- cubic Co₃Si (No. 225): ML-r²SCAN volume-specific absorption cross-section σ_abs/V of a small sphere in H₂O (400–700 nm) 15.8 μm²/μm³
- tetragonal NbAg₄Mg₅ (No. 123): ML-r²SCAN volume-specific absorption cross-section σ_abs/V of a small sphere in H₂O (400–700 nm) 15.2 μm²/μm³
- orthorhombic VW₆Mo₅ (No. 71): ML-r²SCAN volume-specific absorption cross-section σ_abs/V of a small sphere in H₂O (400–700 nm) 10.1 μm²/μm³
- orthorhombic Mg₂Ir₂Hf (No. 71): ML-r²SCAN volume-specific absorption cross-section σ_abs/V of a small sphere in H₂O (400–700 nm) 15.4 μm²/μm³
- monoclinic La₄InTe₂Se (No. 10): ML-r²SCAN+rVV10 volume-specific absorption cross-section σ_abs/V of a small sphere in H₂O (400–700 nm) 21.2 μm²/μm³
- monoclinic FeAu₆Zn₂ (No. 12): ML-r²SCAN volume-specific absorption cross-section σ_abs/V of a small sphere in H₂O (400–700 nm) 19.1 μm²/μm³
- orthorhombic Ba₂SiPd₄Pt (No. 59): ML-r²SCAN volume-specific absorption cross-section σ_abs/V of a small sphere in H₂O (400–700 nm) 17.8 μm²/μm³
- tetragonal Hf₂Si₂Rh (No. 127): ML-r²SCAN volume-specific absorption cross-section σ_abs/V of a small sphere in H₂O (400–700 nm) 10.9 μm²/μm³
- orthorhombic CaLaAu₃ (No. 63): ML-r²SCAN volume-specific absorption cross-section σ_abs/V of a small sphere in H₂O (400–700 nm) 29.0 μm²/μm³
- GeNbSe6 (C2/m): ML-r²SCAN+rVV10 volume-specific absorption cross-section σ_abs/V of a small sphere in H₂O (400–700 nm) 10.3 μm²/μm³
- rhombohedral La₂Mg₇Ag₃Sn₄Pt₁₅ (No. 160): ML-r²SCAN volume-specific absorption cross-section σ_abs/V of a small sphere in H₂O (400–700 nm) 19.4 μm²/μm³
- monoclinic MoNi₂Rh₂ (No. 12): ML-r²SCAN volume-specific absorption cross-section σ_abs/V of a small sphere in H₂O (400–700 nm) 7.04 μm²/μm³
- orthorhombic Al₂Pt₄Ge₃ (No. 64): ML-r²SCAN volume-specific absorption cross-section σ_abs/V of a small sphere in H₂O (400–700 nm) 16.1 μm²/μm³
- kagome LuV₆Sn₆: ML-r²SCAN volume-specific absorption cross-section σ_abs/V of a small sphere in H₂O (400–700 nm) 13.0 μm²/μm³
- tetragonal Nb₄NiP (No. 124): ML-r²SCAN volume-specific absorption cross-section σ_abs/V of a small sphere in H₂O (400–700 nm) 10.7 μm²/μm³
- La2W3Si2 (C2/m): ML-r²SCAN volume-specific absorption cross-section σ_abs/V of a small sphere in H₂O (400–700 nm) 10.9 μm²/μm³
- tetragonal SrNiTi₆ (No. 123): ML-r²SCAN volume-specific absorption cross-section σ_abs/V of a small sphere in H₂O (400–700 nm) 15.1 μm²/μm³
- monoclinic Nb₂ZnPd₆ (No. 12): ML-r²SCAN volume-specific absorption cross-section σ_abs/V of a small sphere in H₂O (400–700 nm) 9.8 μm²/μm³
- monoclinic AuGa₁₅Bi₈P₈ (No. 5): ML-r²SCAN+rVV10 volume-specific absorption cross-section σ_abs/V of a small sphere in H₂O (400–700 nm) 8.35 μm²/μm³
- tetragonal Al₄ZnSn (No. 124): ML-r²SCAN volume-specific absorption cross-section σ_abs/V of a small sphere in H₂O (400–700 nm) 3.62 μm²/μm³
- trigonal Fe₆Co₂Al (No. 164): ML-r²SCAN volume-specific absorption cross-section σ_abs/V of a small sphere in H₂O (400–700 nm) 15.2 μm²/μm³
- tetragonal Y₂Sn₅Ga₃ (No. 115): ML-r²SCAN volume-specific absorption cross-section σ_abs/V of a small sphere in H₂O (400–700 nm) 10.0 μm²/μm³
- tetragonal Ba₇SrSc₂₀P₈ (No. 123): ML-r²SCAN volume-specific absorption cross-section σ_abs/V of a small sphere in H₂O (400–700 nm) 22.4 μm²/μm³
- Mn8ZnCo10Ge (P6/m): ML-r²SCAN volume-specific absorption cross-section σ_abs/V of a small sphere in H₂O (400–700 nm) 10.2 μm²/μm³
- tetragonal VCoPdAg (No. 99): ML-r²SCAN volume-specific absorption cross-section σ_abs/V of a small sphere in H₂O (400–700 nm) 12.2 μm²/μm³
- TaMn5La2 (Pbam): ML-r²SCAN volume-specific absorption cross-section σ_abs/V of a small sphere in H₂O (400–700 nm) 15.1 μm²/μm³
- monoclinic Pa₃Pt (No. 12): ML-r²SCAN volume-specific absorption cross-section σ_abs/V of a small sphere in H₂O (400–700 nm) 11.6 μm²/μm³
- Sr3Ti4Mn2Ga4P9 (Immm): ML-r²SCAN volume-specific absorption cross-section σ_abs/V of a small sphere in H₂O (400–700 nm) 12.3 μm²/μm³
- CaRuGe2 (Cmcm): ML-r²SCAN volume-specific absorption cross-section σ_abs/V of a small sphere in H₂O (400–700 nm) 18.5 μm²/μm³
- hexagonal Pr₂Au₆Zn₉ (No. 191): ML-r²SCAN volume-specific absorption cross-section σ_abs/V of a small sphere in H₂O (400–700 nm) 20.2 μm²/μm³
- tetragonal Ca₂Au₇Sb (No. 115): ML-r²SCAN volume-specific absorption cross-section σ_abs/V of a small sphere in H₂O (400–700 nm) 25.0 μm²/μm³
- cubic Mg₅ScZn₄Pt₆Au₅ (No. 216): ML-r²SCAN volume-specific absorption cross-section σ_abs/V of a small sphere in H₂O (400–700 nm) 23.2 μm²/μm³